* La-Ag-Sn-Pt compound La$_6$Ag$_3$Sn$_{10}$Pt$_2$ (space group C2): ML-r²SCAN bulk modulus B$_0$ 72 GPa